La2ZnGa2 intermetallic [P4/mbm]; ML-r²SCAN; resistivity–mean free path product along the best axis: 20.7 ×10⁻¹⁶ Ω m²
Zr3TaCo8 intermetallic [R3m]; ML-r²SCAN; resistivity–mean free path product along the best axis: 16.5 ×10⁻¹⁶ Ω m²
Sr3Sc3N4Cl2O24 [Cm]; ML-r²SCAN; resistivity–mean free path product along the best axis: 182 ×10⁻¹⁶ Ω m²
YSc3Ga2Si4 (yttrium scandium gallium silicide) [P4/m]; ML-r²SCAN; resistivity–mean free path product along the best axis: 18.9 ×10⁻¹⁶ Ω m²
SrFe5Si3 (strontium iron silicide) [Cmcm]; ML-r²SCAN; resistivity–mean free path product along the best axis: 16.9 ×10⁻¹⁶ Ω m²
MgRhPdAu [Pmmm]; ML-r²SCAN; resistivity–mean free path product along the best axis: 8.0 ×10⁻¹⁶ Ω m²
Y5In intermetallic [C2/m]; ML-r²SCAN; resistivity–mean free path product along the best axis: 23.8 ×10⁻¹⁶ Ω m²
La12CrIr6 [R-3]; ML-r²SCAN; resistivity–mean free path product along the best axis: 34.3 ×10⁻¹⁶ Ω m²
Pd6Ca intermetallic [Cmcm]; ML-r²SCAN; resistivity–mean free path product along the best axis: 10.0 ×10⁻¹⁶ Ω m²
Ni12Pt6Sn intermetallic [R-3]; ML-r²SCAN; resistivity–mean free path product along the best axis: 10.9 ×10⁻¹⁶ Ω m²
Y2GaS [R-3m]; ML-r²SCAN; resistivity–mean free path product along the best axis: 18.4 ×10⁻¹⁶ Ω m²
In6As3Te2Se [C2/m]; ML-r2SCAN+rVV10; resistivity–mean free path product along the best axis: 18.1 ×10⁻¹⁶ Ω m²
V2IrAl3 [P63/mmc]; ML-r²SCAN; resistivity–mean free path product along the best axis: 19.8 ×10⁻¹⁶ Ω m²
Ti3C (titanium carbide) [P6322]; ML-r²SCAN; resistivity–mean free path product along the best axis: 14.7 ×10⁻¹⁶ Ω m²
Ca4Ga2Si2SnPt [C2/m]; ML-r²SCAN; resistivity–mean free path product along the best axis: 24.3 ×10⁻¹⁶ Ω m²
Ti2VIn4S6 [P-3m1]; ML-r²SCAN; resistivity–mean free path product along the best axis: 19.4 ×10⁻¹⁶ Ω m²